ML estimates for materials that may not exist

Crystal, Space group, Case, Theory, Remark, Result
hexagonal Zr5Al3C(10-10) on a monoclinic Y2MoO6(100) substrate, -, -, ML-r2SCAN+rVV10 with HSE06 band edges, this method failed a lab check, n-type Schottky barrier 0.28 eV
"silicon tantalum yttrium oxynitride glass (Ta/(Si+Ta+Y) = 0.08, Y/(Si+Ta+Y) = 0.06, N/(N+O) = 0.2)", -, -, ML-r²SCAN, a learned potential made the glass, estimated band gap Eg including band-tail states 3.01 eV
Zn5Si3Ge2H10O20, R3, -, ML-r²SCAN, -, estimated energy gap 4.09 eV
In0.68Sn0.29Zn0.03Ox glass, -, -, ML-r²SCAN, a learned potential made the glass, static relative permittivity εr 15.8
BaSr3CaY2Ag2P6, Pc, -, ML-r²SCAN, -, low-frequency dielectric constant 22.6
PdAs2 on diamond(111), -, -, ML-r2SCAN with HSE06 band edges, this method failed a lab check, n-type Schottky barrier 4.05 eV
ZrMo2 on InGaAs2(110), -, -, ML-r2SCAN with HSE06 band edges, this method failed a lab check, n-type Schottky barrier -0.13 eV
BaMn3O6 (010) surface, P21/c, -, ML-r²SCAN, -, ionization potential 4.38 eV
LaCrF6 (11-20) surface, R-3, from the bulk band edges, ML-r2SCAN+U, -, ionization potential 7.79 eV
La4Pd2ThTe8 (112) surface, I-4, -, ML-r2SCAN+rVV10, -, surface formation energy 0.73 J/m^2
"interface of In0.75Al0.25As with In0.25Al0.75Sb, (001) orientation, at the in-plane lattice constant of MgS0.0625Te0.9375", -, -, ML-HSE06 + spin-orbit coupling, this method failed a lab check, valence-band edge of In0.75Al0.25As above that of In0.25Al0.75Sb -0.17 eV
Sr2MgAu3Zn4, P-4m2, -, ML-r²SCAN, -, E_form -0.48 eV/atom
CsMoReO7 (010) surface, Cmc21, -, ML-r2SCAN+U+rVV10, -, ionization potential 6.35 eV
"interface of Si0.21875Ge0.78125 with Si0.125Ge0.84375Sn0.03125, (001) orientation, at the in-plane lattice constant of Si0.34375Ge0.65625", -, -, ML-HSE06 + spin-orbit coupling, this method failed a lab check, conduction-band edge of Si0.125Ge0.84375Sn0.03125 above that of Si0.21875Ge0.78125 0.01 eV
CsCdAlF6 (001) surface, Imma, -, ML-r²SCAN, -, surface formation energy 0.48 J/m^2
C14H8Cl5O3PS, P-1, -, ML-r2SCAN+rVV10, -, conduction-band effective mass 7.4 mₑ
TlAg2OsBr10, P1, -, ML-r²SCAN, -, E_form -0.37 eV/atom
Ge, P63/mmc, "point defect Sb_Ge, in the growth that favours it most", ML-r2SCAN with HSE06 band edges, further charges may be stable, E_form (EF at midgap) 0.76 eV
non-crystalline Co0.61Nb0.31B0.08, -, -, ML-r²SCAN, a learned potential made the glass, ΔEf 0.02 eV/atom
Sr3Pt4As4, Pmmm, -, ML-r²SCAN, -, bulk modulus B 93 GPa
"lutetium tungsten oxynitride glass (W/(Lu+W) = 0.2, N/(N+O) = 0.64)", -, -, ML-r2SCAN+rVV10, a learned potential made the glass, ρ 9.50 g/cm3
Ba2MoO2N2, C2/m, -, ML-r²SCAN, -, shear modulus 24.3 GPa
TiO2(112) (I41/amd)/cubic LiAlGe(110) heterostructure, -, -, ML-r2SCAN+rVV10 with HSE06 band edges, -, valence-band edge of TiO2 above that of LiAlGe -3.57 eV
hexagonal LaZn5(10-10) on a cubic CsF(110) substrate, -, -, ML-r2SCAN+rVV10 with HSE06 band edges, this method failed a lab check, n-type Schottky barrier 1.45 eV